Approximate values from a learned model for possibly hypothetical materials.

We ran ML-r2SCAN+rVV10 on RbCrTe2 [R3m] and found that its me* is 0.58 m₀.

We ran ML-r2SCAN with HSE06 band edges on S vacancy in AgHg2GaS4 [I-42m] (remark: further charges may be stable) and found that its E(-/0) - E_VBM is 1.25 eV.